Surrogate-model predictions

## monoclinic HfO₂, K-O pair (Kᵢ–Oᵢ)
ML-hybrid DFT (HSE06) results
remark: shallow levels aren't counted
E_c − ε(-1/+1): 3.55 eV

## 2H-WS2 [P63/mmc], Cd on W's site next to interstitial O
ML-estimated hybrid DFT (HSE06) results
remark: shallow levels aren't counted
E_c − ε(-2/-1): 0.68 eV

## baddeleyite (ZrO₂), Ga-W pair (Ga_Zr–W_Zr)
estimated hybrid DFT (HSE06) results
remark: shallow levels aren't counted
E_c − ε(0/+1): 1.97 eV

## rock salt MgO, Ga-Cu pair (Ga_Mg–Cuᵢ)
ML-estimated hybrid DFT (HSE06) results
remark: shallow levels aren't counted
E_c − ε(-2/0): 0.29 eV